A fitted model's guesses

ML-r²SCAN with spin–orbit coupling predicts that Hf3YKCN4 (R-3m) has a valence-band spin-splitting constant of 0.0000 eV Å.

ML-r²SCAN+rVV10 gives NaCd2Br5 (I4/mcm) a largest phonon frequency in the Brillouin zone of 205 cm⁻¹.

ML-r²SCAN predicts that NiBiPtRhS3 (P21/c) has an average sound velocity of 2.52 km/s.

ML-r²SCAN+U gives WSnO3F2 (Cmcm) an energy of zero-point lattice vibrations of 59.8 meV atom⁻¹.